{"formula": "SbBO3 (112)", "sg": "#15", "case": "from the bulk band edges", "xc": "ML-HSE06", "ionization energy [eV]": 7.1}
{"formula": "Zn6Cr9Fe6Mo2O36 (011)", "sg": "#14", "case": "from the bulk band edges", "xc": "ML-HSE06", "ionization energy [eV]": 6.4}